Approximate values from a learned model (not calculations):

At the ML-r²SCAN+rVV10 level, Hf3Ru3As2Te [P-62m] shows a predicted band gap of 0.0 eV.

At the ML-DFT (r2SCAN) level, BaCuMgGe [No. 129] shows a predicted band gap of 0.0 eV.

At the ML-DFT (r2SCAN) level, Na5Tl15Te4Se6O40 [No. 2] shows a predicted band gap of 2.7 eV.

At the ML-r²SCAN+rVV10 level, Sc2CeI6 [No. 2] shows a predicted band gap of 0.3 eV.

According to ML-DFT (r2SCAN), Sr5SnNb36O96 [Pm] has a predicted band gap of 1.9 eV.

At the ML-r²SCAN+U level, MgMnAl2O6 [R3] shows a predicted band gap of 2.9 eV.

According to ML-DFT (r2SCAN), Ga2Ag2Al3 [No. 63] has a predicted band gap of 0.0 eV.

According to ML-DFT (r2SCAN), BaNi2N2 [No. 12] has a predicted band gap of 0.0 eV.

At the ML-DFT (r2SCAN) level, RhSr4 [No. 123] shows a predicted band gap of 0.0 eV.

According to ML-DFT (r2SCAN), Pd2TiIn [Fm-3m] has a predicted band gap of 0.0 eV.

According to ML-r²SCAN+rVV10, NaPrOBr2 [No. 2] (remark: 4f levels left out) has a predicted band gap of 4.7 eV.

At the ML-TASK level, NbBO4 [I41/amd] shows a predicted band gap of 3.4 eV.